Calculated results with some random noise added

Task: estimate the approximate HSE06 result for a complex of an Al_Hf substitution and Al replacing a Hf atom in HfO2 [Pca21] (remark: the host may rearrange around Al_Hf–Al_Hf(0); the host may rearrange around Al_Hf(+1)).
Answer: binding energy at E_F = the host's own trapped hole's level 1.12 eV